Estimated by a model fitted to DFT

Q: What does ML-r2SCAN+rVV10 give for β′-NbRu(111)/hexagonal BaAgP(0001) (remark: this method failed a lab check: work of separation)?
A: The work of separation W_sep is 2.04 J/m².

Task: estimate the ML-r2SCAN+rVV10 result for orthorhombic Nb₂C(201)/hcp Er(0001).
Answer: work of separation W_sep 3.65 J/m²

Task: estimate the ML-r2SCAN+rVV10 result for CsCl-type HoHg(111)/L12 VRh₃(100).
Answer: work of separation W_sep 3.75 J/m²

Q: What does ML-r2SCAN+rVV10 give for delafossite PtCoO₂(112̄0)/orthorhombic Ag₂GeS₃(100) (remark: this method failed a lab check: work of separation)?
A: The work of separation W_sep is 1.08 J/m².

Task: estimate the ML-r2SCAN+rVV10 result for hexagonal V₂AlC(101̄0)/trigonal Sc₂C(0001).
Answer: work of separation W_sep 2.18 J/m²

Task: estimate the ML-r2SCAN+rVV10 result for cubic InSb(100)/cubic Ge(100).
Answer: work of separation W_sep 1.25 J/m²

Task: estimate the ML-r2SCAN+rVV10 result for F-43m YPtSb(110) on Fm-3m Tl2PtCl6(100).
Answer: work of separation W_sep 1.03 J/m²

Task: estimate the ML-r2SCAN+rVV10 result for α-Pt₂Si(100)/hexagonal Zr(101̄0).
Answer: work of separation W_sep 4.31 J/m²

Task: estimate the ML-r2SCAN+rVV10 result for tetragonal V₃B₂(201)/bcc Ta(110).
Answer: work of separation W_sep 5.57 J/m²

Q: What does ML-r2SCAN+rVV10 give for CsCl-type NdHg(110)/cubic V₃Si(110)?
A: The work of separation W_sep is 3.04 J/m².

Q: What does ML-r2SCAN+rVV10 give for 4H SiC(112̄0)/monoclinic HfS₃(001)?
A: The work of separation W_sep is 0.66 J/m².

Q: What does ML-r2SCAN+rVV10 give for fcc Ni(100)/C-type Pr₂O₃(100) (remark: this method failed a lab check: work of separation)?
A: The work of separation W_sep is 1.74 J/m².

Q: What does ML-r2SCAN+rVV10 give for zinc-blende ZnTe(110)/half-Heusler NbFeSb(110)?
A: The work of separation W_sep is 1.99 J/m².

Q: What does ML-r2SCAN+rVV10 give for cubic CoGa(110)/orthorhombic CoGe₂(110)?
A: The work of separation W_sep is 2.73 J/m².

Q: What does ML-r2SCAN+rVV10 give for NiAl(110) on B-ended Ta2B(001) (CuAl2 structure) (remark: this method has passed no lab check, and failed one on pairs that react)?
A: The work of separation W_sep is 3.59 J/m².

Task: estimate the ML-r2SCAN+rVV10 result for hexagonal Mg(101̄1)/orthorhombic Ag₂GeS₃(010) (remark: this method failed a lab check: work of separation).
Answer: work of separation W_sep 1.65 J/m²